Surrogate-model predictions

When the P_Ge-Zn_Ge complex in germanium is calculated with ML-predicted DFT-HSE06, the pair binding energy for P_Ge (q = +1) + Zn_Ge (q = -2) -> (P_Ge-Zn_Ge) (q = -1) (isolated defects minus complex) is 0.9 eV.
We ran estimated DFT-HSE06 on the Fe_Ga-Hf_Ga complex in gallium(III) nitride and found that its pair binding energy for Fermi energy at the conduction band edge (isolated defects minus complex) is 0.7 eV.
When Se on N's site next to interstitial vanadium (V, which isn't a vacancy) in BN (F-43m) is calculated with ML-predicted DFT-HSE06, the pair binding energy for Se_N (q = +1) + vanadiumᵢ (q = -1) -> (Se_N-vanadiumᵢ) (q = 0) (isolated defects minus complex) is 2.04 eV.
When Hf on In's site next to Sc on In's site in zinc-blende InP (F-43m) is calculated with estimated DFT-HSE06, the pair binding energy for Fermi energy at the valence band edge (isolated defects minus complex) is 0 eV.